YNi2P2 (space group I4/mmm) by ML-r2SCAN meta-GGA => B$_{0}$ 158 GPa
CaCd7Ni7O18 (space group C2/m) by ML-r2SCAN meta-GGA => B$_{0}$ 160 GPa